Values estimated by a neural network for known or invented materials (not calculations)

| Crystal | Space group | Theory | Remark | Estimated VBM–CBM gap [eV] |
|---|---|---|---|---|
| Ba4YSbO8 | Amm2 | ML-HSE06 hybrid DFT | - | 4.6 |
| AgRb5P2 | Immm | ML-HSE06 hybrid DFT | - | 1.0 |
| Sr2MnCl6 | P21/c | ML-HSE06 hybrid DFT | - | 5.4 |
| ordered Ba2MnCd0.5Hg0.5O4 | P3_121 | ML-HSE06 hybrid DFT | - | 2.1 |
| KNi(SeO4)2 | P-1 | ML-HSE06 hybrid DFT | - | 2.2 |
| AlPoI | Pmn2_1 | ML-HSE06 hybrid DFT | - | 2.6 |
| BaCu2Si | R-3m | ML-HSE06 hybrid DFT | - | 0.0 |
| CdCa2Rb2GeBr10 | C2/c | ML-HSE06 hybrid DFT | - | 3.9 |
| KCs3Sb2O5 | I4mm | ML-HSE06 hybrid DFT | - | 3.5 |
| Tl2Se | Fd-3m | ML-HSE06 hybrid DFT | - | 0.5 |
| InZnY4O | Cmcm | ML-HSE06 hybrid DFT | - | 0.0 |
| PbSb2P6O22 | R-3 | ML-HSE06 hybrid DFT | - | 3.7 |
| CeBa2PoS6 | R-3 | ML-HSE06 hybrid DFT | - | 1.8 |
| TcCaO4 | I4_1/a | ML-HSE06 hybrid DFT | - | 1.6 |
| LiBN7 | Pnma | ML-HSE06 hybrid DFT | - | 3.0 |
| Ra2Ca(BO3)2 | C2/m | ML-HSE06 hybrid DFT | - | 5.7 |
| NpMnCaO5 | C2/c | ML-HSE06 hybrid DFT | - | 2.4 |
| Y2Zn2Se5 | C2221 | ML-HSE06 hybrid DFT | - | 2.2 |
| TiAsS | Immm | ML-HSE06 hybrid DFT | - | 0.0 |
| Po4Se2O13 | Pm | ML-HSE06 hybrid DFT | - | 3.9 |
| BiTiP3O12 | R-3 | ML-HSE06 hybrid DFT | - | 2.8 |
| DyKO2 | C2/c | ML-HSE06 hybrid DFT | 4f levels left out | 5.5 |
| InY3Se6 | Cmc2_1 | ML-HSE06 hybrid DFT | - | 2.3 |
| CsAsO3 | Pnma | ML-HSE06 hybrid DFT | - | 5.5 |